| Formula | Symmetry | Functional | m_e* [m_0] |
|---|---|---|---|
| ThFe9Pb2O16 | P-3, #147 | ML-r2SCAN+U | 5.2 |
| Sr16Si3CCl12F4 | R3m, #160 | ML-r2SCAN+rVV10 | 0.58 |
| Pb3TiO5 | Pmmn, #59 | ML-DFT (r2SCAN) | 0.63 |
| AlCrF6 | Fm-3m, #225 | ML-r2SCAN+U | 2.17 |
| Ba3Ni2O5 | P4/nmm, #129 | ML-r2SCAN+U | 1.26 |
| NbFeRuAl | F-43m, #216 | ML-DFT (r2SCAN) | 0.35 |
| V3CoAgBiF18 | P21/m | ML-r2SCAN+U | 22.0 |
| CuAuAl2Te4 | Pmn21 | ML-r2SCAN+rVV10 | 0.170 |
| NaDyS2 | R-3m, #166 | ML-r2SCAN+rVV10 | 0.53 |
| MgRu2Se5 | Cmc21, #36 | ML-r2SCAN+rVV10 | 0.88 |
| calcium zirconium selenide (CaZrSe3) | Pnma, #62 | ML-r2SCAN+rVV10 | 0.69 |
| RbSrBe2(BO3)2F | P63/m, #176 | ML-DFT (r2SCAN) | 0.56 |
| SrCuO2 | P6322, #182 | ML-DFT (r2SCAN) | 4.8 |
| Na3Li2Ag3Pb4O12 | P1, #1 | ML-DFT (r2SCAN) | 0.41 |
| Pb2NiGeO6 | Fm-3m, #225 | ML-r2SCAN+U | 0.46 |
| Y3ScTl4Ge4S16 | Pna21, #33 | ML-DFT (r2SCAN) | 1.53 |